Calculated results with some random noise added

crystal & space group & system & method & remark & result \\
\hline
4H-SiC & - & germanium replacing silicon adjacent to germanium replacing silicon (GeSi–GeSi) & approximate HSE06 & - & binding energy (positive if they attract) (between neutral defects) -0.07 eV \\
zinc-blende GaAs & F-43m & S on As's site next to a vacancy of As & approximate HSE06 & the host may rearrange around S_As–v_As(0); S_As–v_As can rearrange into a lower defect; v_As can rearrange into a lower defect & binding energy (positive if they attract) (between neutral defects) 1.49 eV \\
hexagonal La2O3 & - & strontium replacing lanthanum adjacent to fluorine replacing oxygen (SrLa–FO) & approximate HSE06 & a level of F_O(0) may be missing & binding energy (positive if they attract) (between neutral defects) 4.93 eV \\
zincblende SiGe & F-43m & vacant silicon site adjacent to phosphorus replacing silicon (VSi–PSi), alloy with ordered site occupancy & approximate HSE06 & P_Si–v_Si(-3) can rearrange into a lower defect; P_Si–v_Si can rearrange into a lower defect; P_Si(+1) can rearrange into a lower defect & binding energy (positive if they attract) (Fermi level at the conduction band's bottom) 1.05 eV \\
Si-I & - & substitutional zinc adjacent to substitutional germanium (ZnSi–GeSi) & approximate HSE06 & - & binding energy (positive if they attract) (Ge_Si(0) + Zn_Si(0) → Ge_Si–Zn_Si(0)) 0.21 eV \\
HfZrO4 & Pc & strontium replacing hafnium adjacent to nitrogen replacing oxygen (SrHf–NO), alloy with ordered site occupancy & approximate HSE06 & - & binding energy (positive if they attract) (N_O(+4) + Sr_Hf(-2) → N_O–Sr_Hf(+2)) 2.11 eV \\
wurtzite GaN & P63mc & As on N's site next to F on N's site & approximate HSE06 & - & binding energy (positive if they attract) (As_N(0) + F_N(0) → As_N–F_N(0)) 1.05 eV \\
theta-Al2O3 & - & vacant aluminum site adjacent to hafnium replacing aluminum (VAl–HfAl) & approximate HSE06 & v_Al(+2) can rearrange into a lower defect; the host may rearrange around v_Al(+2) & binding energy (positive if they attract) (Fermi level at the valence band's top) -0.74 eV \\